Surrogate-model predictions

{"compound": "film of hexagonal Co(0001) on CsF(110)", "method": "ML-estimated r2SCAN+rVV10", "remark": "this method failed a lab check: work of separation", "work of separation per unit area [J/m²]": 0.38}
{"compound": "film of V2AlC(0001) on ZrN(100)", "method": "ML-estimated r2SCAN+rVV10", "work of separation per unit area [J/m²]": 2.84}
{"compound": "film of La2BiO2(103) on Si3Ge(110) [diamond structure (100)]", "method": "ML-estimated r2SCAN+rVV10", "remark": "this method failed a lab check: work of separation", "work of separation per unit area [J/m²]": 1.38}
{"compound": "Fm-3m LaH2(110) on Pnma PtSi(011)", "method": "ML-estimated r2SCAN+rVV10", "work of separation per unit area [J/m²]": 2.28}